Formula, Symmetry, Functional, SOC-induced valence-band spin splitting [meV]
orthorhombic Ca3GeCl8, Pnma, ML-r²SCAN with spin–orbit coupling, 0.00
tetragonal Ge2SiS4, P42/n, ML-r²SCAN with spin–orbit coupling, 0.00
monoclinic Cs3Rb5Li2Cl10, P21/m, ML-r²SCAN with spin–orbit coupling, 0.00
K3TaPo3Se, R3m, ML-r²SCAN with spin–orbit coupling, 0.07